Task: estimate the ML-r²SCAN result for a (0001)-oriented surface of Al2YbH2 (space group P-3m1, #164).
Answer: scalar surface stress ½ Tr f (positive if tensile) 0.60 N/m